ML-r2SCAN meta-GGA predicts that Cu3Sb (tricopper antimonide) (Pmmn) has a predicted E_gap of 0.0 eV.
ML-r2SCAN meta-GGA gives La5Ni2Si (lanthanum nickel silicide) (I4/mcm) a predicted E_gap of 0.0 eV.
ML-r2SCAN+rVV10 predicts that BaSrTiSe4 (Pmmm) has a predicted E_gap of 1.4 eV.
ML-r2SCAN+rVV10 gives K7Rb5BiAs3 (potassium rubidium bismuth arsenide) (P1) a predicted E_gap of 0.5 eV.
ML-r2SCAN meta-GGA predicts that the Mg-Rh-Ag compound Mg4RhAg (P4/mmm) has a predicted E_gap of 0.0 eV.
ML-r2SCAN meta-GGA gives AlZn2AsN4 (Pc) a predicted E_gap of 2.7 eV.
ML-r2SCAN meta-GGA predicts that the La-Ga-Ni-Hg compound La12Ga2NiHg39 (P2_1/m) has a predicted E_gap of 0.0 eV.
ML-r2SCAN meta-GGA gives NaCu3S3 (sodium copper sulfide) (Immm) a predicted E_gap of 0.0 eV.
ML-r2SCAN meta-GGA predicts that Ca2AgNiN2 (calcium silver nickel nitride) (Pmmm) has a predicted E_gap of 0.0 eV.
ML-r2SCAN+rVV10 gives the K-Hg-Bi compound KHg3Bi (Cmcm) a predicted E_gap of 0.0 eV.
ML-r2SCAN+rVV10 predicts that Ca3ThS7 (calcium thorium sulfide) (Imm2) has a predicted E_gap of 1.8 eV.
ML-r2SCAN+rVV10 predicts that KLi2Bi (Pmmn) has a predicted E_gap of 0.8 eV.